Surrogate-model predictions

Formula  Space group  Case  Method  Result
w-AlN  -  Zn on Al's site next to interstitial Li  ML-predicted HSE06  binding energy associated with Zn_Al(0) + Li_i(+1) → Zn_Al–Li_i(+1) 0.3 eV
4H-SiC  P63mc  Al_Si substitution paired with a Se atom occupying a Si site  ML-HSE06  energy lowering upon pairing, Al_Si(-1) + Se_Si(+1) → Al_Si–Se_Si(0) 0.56 eV